Surrogate-model predictions

crystal, symmetry, system, theory, remark, result
wurtzite GaN, -, complex of the As-on-Ga substitution and Ga at an interstitial site at nearest-neighbour separation, ML-estimated HSE06, -, "binding energy, neutral complex from neutral partners 1.84 eV"
alpha-quartz GeO2, P3121, Mo occupying one Ge site as a nearest neighbour of the Co interstitial, estimated HSE06, shallow levels aren't counted, E(+1/-1) − E_VBM 4.9 eV
rutile SnO2, -, nearest-neighbor pair of a S_O substitution and a nitrogen atom occupying an oxygen site, ML-HSE06, -, pair binding energy at total charge -1 0.14 eV
periclase (MgO), -, Ti on Mg's site next to interstitial Cu, ML-estimated HSE06, -, binding energy with the Fermi level at the conduction band's bottom 0.73 eV
bulk 2H-WS2, -, one N atom in place of a host S atom paired with the Cu_W substitutional defect at nearest-neighbour distance, ML-predicted HSE06, shallow levels aren't counted, transition level for 0/-1 relative to the VBM 0.29 eV
4H-SiC, -, one O atom in an interstitial position immediately neighbouring Sc at a site normally held by Si, surrogate HSE06, -, binding energy of the complex formed via Sc_Si(0) + O_i(0) → Sc_Si–O_i(0) 1.33 eV
rutile TiO2, P42/mnm, "Ta_Ti substitution paired with an extra, interstitial Cr atom", ML-estimated HSE06, -, binding energy (attraction positive) for Ta_Ti(+1) + Cr_i(+2) → Ta_Ti–Cr_i(+3) 0.02 eV
sapphire (Al2O3), -, nearest-neighbor pair of an O_i interstitial and an Al_O substitution, ML-estimated HSE06, shallow levels aren't counted, (+5/+4) level measured from the valence band maximum 1.43 eV